Surrogate-model predictions

At the surrogate r2SCAN+rVV10 level, orthorhombic NiSi(111) covered by fcc Th(111) shows a work of separation of 3.67 J/m². At the surrogate r2SCAN+rVV10 level, orthorhombic V₃B₄(112) covered by hexagonal AuSn(101̄1) shows a work of separation of 2.3 J/m². According to surrogate r2SCAN+rVV10, trigonal HfS₂(0001) covered by cubic HoTl(110) (remark: this method failed a lab check: work of separation) has a work of separation of 1.25 J/m². According to surrogate r2SCAN+rVV10, Pnma Ir2Si(010) on Fd-3m ZrMo2(110) has a work of separation of 5.35 J/m². According to surrogate r2SCAN+rVV10, orthorhombic SrGa₂Te₄(110) covered by tetragonal MoSi₂(110) (remark: this method failed a lab check: work of separation) has a work of separation of 1.25 J/m². According to surrogate r2SCAN+rVV10, Pm-3m ThRh3(100) on R-3c CaCO3(10-14) (remark: this method failed a lab check: work of separation) has a work of separation of 0.84 J/m². At the surrogate r2SCAN+rVV10 level, trigonal Pd₃P₂S₈(0001) covered by α2-Ti₃Al(0001) (remark: this method failed a lab check: work of separation) shows a work of separation of 1.53 J/m². At the surrogate r2SCAN+rVV10 level, cubic Pd₃Sn(110) covered by cubic TiC(100) shows a work of separation of 2.38 J/m². According to surrogate r2SCAN+rVV10, hexagonal MoTe₂(0001) covered by δ-ZnCl₂(010) has a work of separation of 0.25 J/m². At the surrogate r2SCAN+rVV10 level, Pm-3m ThRh3(111) on Fd-3m CoAl2O4(111) (remark: this method failed a lab check: work of separation) shows a work of separation of 2.47 J/m². At the surrogate r2SCAN+rVV10 level, orthorhombic AuSn₄(001) covered by hexagonal LiPd(101̄0) shows a work of separation of 2.28 J/m². At the surrogate r2SCAN+rVV10 level, orthorhombic GaO₂H(100) covered by A15 Nb₃Te(110) (remark: this method failed a lab check: work of separation) shows a work of separation of 1.62 J/m². According to surrogate r2SCAN+rVV10, fcc Ac(111) covered by tetragonal TiH₂(101) has a work of separation of 1.62 J/m². At the surrogate r2SCAN+rVV10 level, tetragonal Ti₃Ge(110) covered by orthorhombic W₂C(010) shows a work of separation of 5.7 J/m². At the surrogate r2SCAN+rVV10 level, V(110) on W2B(101) (CuAl2 structure) (remark: this method has passed no lab check, and failed one on pairs that react) shows a work of separation of 5.65 J/m². According to surrogate r2SCAN+rVV10, I4/mmm Pa(101) on Pbcn MgNb2O6(110) (remark: this method failed a lab check: work of separation) has a work of separation of 3.52 J/m². At the surrogate r2SCAN+rVV10 level, rhombohedral Y₂C(0001) covered by hexagonal Nb₄AlC₃(0001) shows a work of separation of 2.87 J/m². At the surrogate r2SCAN+rVV10 level, bcc Li(110) covered by trigonal Ta₂C(101̄0) shows a work of separation of 3.37 J/m². At the surrogate r2SCAN+rVV10 level, zinc-blende AlSb(111)B covered by pyrite-type PdAs₂(111) (remark: this method failed a lab check: work of separation) shows a work of separation of 1.71 J/m². According to surrogate r2SCAN+rVV10, tetragonal Bi₂O₂Se(101) covered by trigonal Pr₂O₃(0001) has a work of separation of 0.64 J/m². According to surrogate r2SCAN+rVV10, Fd-3m HfW2(111) on Fm-3m Cu(111) has a work of separation of 4.21 J/m². At the surrogate r2SCAN+rVV10 level, half-Heusler ZrCoBi(110) covered by cubic GaP(110) shows a work of separation of 1.62 J/m². At the surrogate r2SCAN+rVV10 level, chalcopyrite AgAlTe₂(110) covered by monoclinic Hf₂Te(001) (remark: this method failed a lab check: work of separation) shows a work of separation of 0.65 J/m². According to surrogate r2SCAN+rVV10, hexagonal Tm(0001) covered by hexagonal Tb(101̄1) has a work of separation of 2.22 J/m².